Surrogate-model predictions

We ran surrogate r2SCAN+rVV10 on P63/mmc Re(0001) on P42/mnm MoO2(101) and found that its interfacial work of separation is 3.19 J/m2.

When an YbIn(110)/SrPd5(0001) stack is calculated with surrogate r2SCAN+rVV10, the interfacial work of separation is 3.56 J/m2.

When P63/mmc Cd(0001) on Pnnm OsP2(010) is calculated with surrogate r2SCAN+rVV10 (remark: this method failed a lab check: work of separation), the interfacial work of separation is 1.25 J/m2.

We ran surrogate r2SCAN+rVV10 on the aluminum(111)/TiAl-terminated Ti3AlN(001) interface (remark: this method has passed no lab check, and failed one on pairs that react) and found that its interfacial work of separation is 2.43 J/m2.

We ran surrogate r2SCAN+rVV10 on Pm-3m TiRu(100) on C2/m Nb6C5(021) and found that its interfacial work of separation is 3.92 J/m2.

When a nickel germanide (101)/beryllium telluride (110) stack is calculated with surrogate r2SCAN+rVV10 (remark: this method failed a lab check: work of separation), the interfacial work of separation is 1.02 J/m2.

We ran surrogate r2SCAN+rVV10 on a hafnium tritelluride (001)/lead zirconate (001) stack (remark: this method failed a lab check: work of separation) and found that its interfacial work of separation is 0.54 J/m2.

We ran surrogate r2SCAN+rVV10 on a palladium(111)/rhombohedral molybdenum disulfide (0001) stack (remark: this method failed a lab check: work of separation) and found that its interfacial work of separation is 1.48 J/m2.

When a titanium ditelluride (0001)/dinickel silicide (001) stack is calculated with surrogate r2SCAN+rVV10, the interfacial work of separation is 1.17 J/m2.

When a tetragonal yttrium disilicide (001)/lanthanum rhodate (001) stack is calculated with surrogate r2SCAN+rVV10 (remark: this method failed a lab check: work of separation), the interfacial work of separation is 2.55 J/m2.

We ran surrogate r2SCAN+rVV10 on an indium(101)/niobium phosphide (001) stack and found that its interfacial work of separation is 2.86 J/m2.

When an iron diarsenide (001)/boron subphosphide (0001) stack is calculated with surrogate r2SCAN+rVV10, the interfacial work of separation is 3.29 J/m2.

When a cubic tantalum nitride (100)/neodymium(0001) stack is calculated with surrogate r2SCAN+rVV10, the interfacial work of separation is 2.31 J/m2.

When a tantalum dioxide (100)/V3B4(001) stack is calculated with surrogate r2SCAN+rVV10, the interfacial work of separation is 3.31 J/m2.

When a tantalum hemicarbide (0001)/CZTS(100) stack is calculated with surrogate r2SCAN+rVV10 (remark: this method failed a lab check: work of separation), the interfacial work of separation is 2.99 J/m2.

When a barium bromide (001)/thorium disulfide (001) stack is calculated with surrogate r2SCAN+rVV10, the interfacial work of separation is 0.58 J/m2.